Estimates for ideal, clean interfaces

When Pd(001) on a NbN(110) substrate is calculated with surrogate r2SCAN+rVV10 (remark: this method has passed no lab check, and failed one on pairs that react), the work of separation is 3.59 J m-2.

We ran surrogate r2SCAN+rVV10 on hexagonal Hf(10-10) grown on cubic SmRh(110) and found that its work of separation is 3.4 J m-2.

When cubic LiF(100) grown on tetragonal PbClF(001) is calculated with surrogate r2SCAN+rVV10, the work of separation is 0.22 J m-2.

We ran surrogate r2SCAN+rVV10 on cubic V(110) grown on hexagonal Be(0001) and found that its work of separation is 4.37 J m-2.

When R-3c LaAlO3(10-11) on P-3m1 La2O3(0001) is calculated with surrogate r2SCAN+rVV10, the work of separation is 1.07 J m-2.

When TiSi2(010) [Cmcm] grown on tetragonal Nb3B2(100) is calculated with surrogate r2SCAN+rVV10, the work of separation is 4.17 J m-2.

When cubic ZrMo2(100) grown on cubic MgSc2S4(100) is calculated with surrogate r2SCAN+rVV10 (remark: this method failed a lab check: work of separation), the work of separation is 2.82 J m-2.

When cubic KH(110) grown on orthorhombic CaSnO3(001) is calculated with surrogate r2SCAN+rVV10, the work of separation is 1.1 J m-2.